Machine-learning estimates for possibly hypothetical materials (not first-principles results):

When Ta3VC2As2 (space group P3m1) is calculated with ML-r²SCAN, quasi-harmonic to first order, the average linear CTE at 300 K (r2SCAN) is 6.8 ppm/°C. We ran ML-r²SCAN+rVV10 on Cl5 H5 Hg3 N5 O3 (space group P-1, No. 2) and found that its effective mass of holes is 6.3 m₀.